monolayer BiOBr on Ru(10-10) | ML-r²SCAN+rVV10 with HSE06 band edges (remark: this method failed a lab check) | Φ$_{Bn}$ -0.45 eV
monolayer GaTe on Ru(11-20) | ML-r²SCAN+rVV10 with HSE06 band edges (remark: this method failed a lab check) | Φ$_{Bn}$ 0.88 eV
copper(110)–1L bismuth selenide interface | ML-r²SCAN+rVV10 with HSE06 band edges (remark: this method failed a lab check) | Φ$_{Bn}$ -0.81 eV
tungsten(111)–1L tin disulfide interface | ML-r²SCAN+rVV10 with HSE06 band edges (remark: this method failed a lab check) | Φ$_{Bn}$ 0.76 eV
hafnium nitride (100)–1L MoSi$_{2}$N$_{4}$ interface | ML-r²SCAN+rVV10 with HSE06 band edges (remark: this method failed a lab check) | Φ$_{Bn}$ -0.15 eV
monolayer h-BN on Pt(110) | ML-r²SCAN+rVV10 with HSE06 band edges (remark: this method failed a lab check) | Φ$_{Bn}$ 2.89 eV
chromium(100)–1L gallium selenide interface | ML-r²SCAN+rVV10 with HSE06 band edges (remark: this method failed a lab check) | Φ$_{Bn}$ 1.64 eV
CuZn(110)–1L tin diselenide interface | ML-r²SCAN+rVV10 with HSE06 band edges (remark: this method failed a lab check) | Φ$_{Bn}$ 0.28 eV
cobalt disilicide (111)–1L α-In$_{2}$Se$_{3}$ (octahedral indium down) interface | ML-r²SCAN+rVV10 with HSE06 band edges (remark: this method failed a lab check) | Φ$_{Bn}$ -0.38 eV
palladium(100)–1L molybdenum ditelluride interface | ML-r²SCAN+rVV10 with HSE06 band edges (remark: this method failed a lab check) | Φ$_{Bn}$ 0.86 eV
CuZn(110)–1L bismuth oxybromide interface | ML-r²SCAN+rVV10 with HSE06 band edges (remark: this method failed a lab check) | Φ$_{Bn}$ -0.25 eV
niobium carbide (100)–1L antimony telluride interface | ML-r²SCAN+rVV10 with HSE06 band edges (remark: this method failed a lab check) | Φ$_{Bn}$ -0.37 eV